A machine-learned model estimated all of the following values to approximate the stated functional; they are not calculations or measurements. Some random noise has been added.

Our estimated HSE06 estimate of the defect binding energy (pair and separate parts all uncharged, positive means bound) for a pair of adjacent defects in La2O3 (P-3m1) comprising an interstitial C atom and a vacancy left by a missing La atom is about 4.5 eV.
The complex binding energy (sum of the two neutral formation energies minus that of the neutral pair) that estimated HSE06 assigns to a single As atom replacing Si immediately neighbouring a single F interstitial in SiGe, ordered as zinc blende (the real alloy is random) is 1.39 eV.
In the estimated r2SCAN+rVV10 description of Cr(110) on baddeleyite-type HfO2(-111) with an amount of S equivalent to 0.14 ML where the two meet (remark: this method failed a lab check: a work of adhesion's change between two substrates), the relaxed interfacial work of separation is 1.1 J/m2.
In this work, the total neutral-cluster binding energy for a dopant-vacancy complex of composition S2Ga2V in silicon at the estimated HSE06 level is about 7.69 eV.
Going by estimated HSE06, the pairwise binding energy for the Si vacancy and substitutional Bi on the Si site in adjacent positions in the SiGe, ordered as zinc blende (the real alloy is random) lattice (remark: all defects neutral) should be 1.83 eV.
The estimated HSE06 number for the association energy (energy released on pairing, with all species neutral) of an extra S atom between lattice sites and the F_N substitutional defect in adjacent positions in the BN (F-43m) lattice is 5.7 eV.
As for a single Ru atom replacing Ga as a nearest neighbour of C substituting for Sb in zinc-blende GaSb (remark: all defects neutral), the defect-defect binding energy with estimated HSE06 comes out at 0.3 eV.
Turning to one Li atom in an interstitial position bound to a single SV defect in Ge (Fd-3m), the estimated HSE06 trap binding energy (last interstitial only, all species neutral, positive if trapped) amounts to 2.05 eV.
With estimated r2SCAN, the relaxed separation work for Sn(100) on SnO2(101) (rutile structure) with Cl at 13.8 atoms per nm² where the two meet (remark: not checked against measurements) is 0.2 J/m2.
The table lists the estimated HSE06 binding energy for GaSb containing the S interstitial and interstitial W as nearest neighbours (remark: all defects neutral) as about 1.13 eV.
The estimated r2SCAN result for the interface segregation energy of the Si-on-Ge substitution at the LaSi (FeB type)/Ge(110) interface (remark: an idealized interface) is 0.1 eV.
The neutral binding energy (referenced to the two isolated neutral defects, positive if pairing is favoured) that estimated HSE06 assigns to one vanadium atom in an interstitial position adjacent to Y at a site normally held by Si in β-Si3N4 is 6.7 eV.
With the estimated HSE06 functional, the interstitial trapping energy for silicon containing interstitial Co attached to a dopant-vacancy complex of composition SV (remark: all defects neutral) works out to 3.5 eV.
Note on a single C atom replacing Ge at an interface site in the Ru/Ge(110) stack (remark: an idealized interface): dopant segregation energy (best interface site relative to the semiconductor interior, negative if the interface is preferred) with estimated r2SCAN is -0.6 eV.
This section concerns the S4V complex in Si with the Ni interstitial attached, whose interstitial binding energy (relative to the existing neutral cluster and a distant neutral interstitial, positive if bound) in estimated HSE06 is 0.9 eV.
The estimated HSE06 result for the neutral-state binding energy of an extra Ni atom between lattice sites taken up by a single O vacancy in rock-salt MgO is 5.1 eV.
The estimated HSE06 number for the sequential binding energy (energy with which the preformed neutral cluster holds one further neutral interstitial) of the defect in Si (Fd-3m) made by adding interstitial Au to a vacancy whose nearest neighbours include four S is 1.40 eV.
